# Output of a DFT surrogate

ML-r2SCAN+rVV10 run on Ca3Zn8Ag3P4Pt3 [Immm, No. 71] finished: shear modulus = 40 GPa
ML-r2SCAN+rVV10 with HSE06 band edges run on ML MoSe2 contacted by NbC(100) (remark: this method failed a lab check) finished: electron barrier = 0.3 eV
ML-r²SCAN run on RhRu2Ge4 [C2/m] finished: predicted band gap = 0.0 eV
ML-r2SCAN+rVV10 run on amorphous Zr40Hf33Y27 oxide (remark: a learned potential made the glass) finished: formation energy = -3.8 eV/atom
ML-r²SCAN run on La3Ga2Al3 [P63/mmc] finished: predicted band gap = 0.0 eV
ML-r2SCAN+rVV10 run on BiCsSeS [R3m, No. 160], (11-20) slab finished: surface energy = 0.4 J/m²
ML-r²SCAN run on AlGa2MgON3 [P63mc, No. 186], temperature: 300 finished: mean lattice thermal conductivity with one isotope of each element at 300 K by the Boltzmann equation in r2SCAN = 94 W/(m K)
ML-r2SCAN+rVV10 with HSE06 band edges run on I4/mcm Mo5Si3(110) on P213 RuSi(100) (remark: this method failed a lab check) finished: electron barrier = 0.4 eV